ML-r²SCAN predicts that a (001)-oriented surface of PbTiRu in P4/nmm has a surface energy σ of 0.16 J m-2.
ML-r²SCAN+rVV10 gives a (10-14)-oriented surface of BiBr3 in R-3 a surface energy σ of 0.19 J m-2.
ML-r²SCAN gives a (131)-oriented surface of Fe2Ni3Si7 in Cmmm a surface energy σ of 1.61 J m-2.
ML-r²SCAN predicts that the (0001) surface of USe15O48 in R-3 has a surface energy σ of 0.37 J m-2.
ML-r²SCAN+rVV10 gives a (101)-oriented surface of Bi2AgCa in P4/nmm a surface energy σ of 0.65 J m-2.
ML-r²SCAN predicts that a (100)-oriented surface of HfAu5Nd2 in Cmcm has a surface energy σ of 1.14 J m-2.
ML-r²SCAN predicts that a (11-21)-oriented surface of Al3Hf2Y in P6/mmm has a surface energy σ of 1.76 J m-2.
ML-r²SCAN+rVV10 gives a (100)-oriented surface of Al16Co7La6 in Fm-3m a surface energy σ of 1.48 J m-2.
ML-r²SCAN+rVV10 gives a (1-13)-oriented surface of AlGaZnTe2Se2 in P1 a surface energy σ of 0.59 J m-2.
ML-r²SCAN predicts that a (001)-oriented surface of Nb2ZrHf3Ge12 in C2 has a surface energy σ of 1.53 J m-2.
ML-r²SCAN gives a (102)-oriented surface of InCuPt6 in P4/mmm a surface energy σ of 1.65 J m-2.
ML-r²SCAN gives the (01-15) surface of MgTiGa2B3 in R-3m a surface energy σ of 1.34 J m-2.
ML-r²SCAN predicts that a (112)-oriented surface of Ga5Mn2Nb in I4/mmm has a surface energy σ of 1.18 J m-2.
ML-r²SCAN predicts that a (10-1)-oriented surface of Ag2Fe7 in P21/m has a surface energy σ of 1.66 J m-2.
ML-r²SCAN gives a (001)-oriented surface of K3TePoOBr in Pm a surface energy σ of 0.18 J m-2.
ML-r²SCAN gives the (11-20) surface of Li4Cd3S5 in R3m a surface energy σ of 0.48 J m-2.